Estimates from a network trained on simulations for materials that may not exist (not first-principles results)

1. a-Se84S16 (at.%): ML-r2SCAN+rVV10 (remark: a learned potential made the glass) Young's modulus 11.0 GPa
2. a-Hf96B4 (at.%, 2.369 g/cm3): ML-r2SCAN+rVV10 (remark: a learned potential made the glass) Young's modulus 91 GPa